Calculated results with some random noise added

When the F–Si complex (F_{C}–Si_{C}) in 4H-SiC (P6_3mc) is calculated with approximate DFT-HSE06, the E_bind ((F_{C}–Si_{C})′ formed from F_{C}′ + Si_{C}^{×}, energy released on pairing) is 1.9 eV.